Output of a DFT surrogate for materials that may not exist (not first-principles results).

We ran ML-hybrid DFT (HSE06) on CsPa3O2N4 (P4/mmm) and found that its estimated energy gap is 2.4 eV.
When the (0001) facet of KTaBr6 (R-3) is calculated with ML-r²SCAN+rVV10, the surface energy per unit area is 0.1 J/m^2.
When MgAu2Zn4 (P42/mnm) is calculated with ML-DFT (r2SCAN), the E_f is -0.2 eV/atom.
We ran ML-hybrid DFT (HSE06) on Si2GePbS8 (R-3) and found that its estimated energy gap is 1.1 eV.
We ran ML-r²SCAN+rVV10 on NaLiV2Mo2O12 (R3) and found that its bulk elastic modulus is 69 GPa.
When Ca15CoTe8O32 (P1) is calculated with ML-r²SCAN+U, the E_f is -2.4 eV/atom.
When Fe2Ti2O7 (C2/m) is calculated with ML-DFT (r2SCAN), the E_f is -2.5 eV/atom.
When ZrTeO5 (C2/c) is calculated with ML-DFT (r2SCAN), the static k value is 17.
When Ca15Mn6V2Sn3O34 (P1) is calculated with ML-r²SCAN+U, the estimated energy gap is 0.6 eV.
When largely disordered Y3Tl on amorphous Al2O3 is calculated with ML-DFT (r2SCAN) (remark: a learned potential made the glass; this method failed a lab check), the effective work function (EWF) is 3.3 eV.
We ran an ML model of a learned potential on amorphous Ga–As–Sb–S (13 at.% Ga, 32 at.% As, 22 at.% Sb and 33 at.% S) and found that its density is 4.5 g cm⁻³.
We ran ML-r²SCAN with HSE06 band edges on Ag vacancy in KBi2AgS4 (Cmc21) (remark: further charges may be stable) and found that its acceptor level (0/-1) above Ev is 0.0 eV.
When a film of hexagonal PtSn (10-11) on trigonal BaMg2P2 (10-11), fit 3 is calculated with ML-r²SCAN+rVV10 with HSE06 band edges (remark: this method failed a lab check), the Schottky barrier height for electrons is 0.6 eV.
When the a-SiO2/a-HfO2 heterostructure with a ternary oxide interlayer of 50 cation% Ag and 50 cation% Mo is calculated with ML-DFT (r2SCAN) (remark: a learned potential made the glass; this method failed a lab check; the HfO2 is largely crystalline), the Vth change is -0.68 V.
We ran ML-DFT (r2SCAN) on MgAlSiAsO7 (P-1) and found that its E_f is -2.5 eV/atom.
When a ZrNi2Ga contact on Ga2AsSb (001) is calculated with ML-DFT (r2SCAN), the interface energy per unit area is 0.4 J/m^2.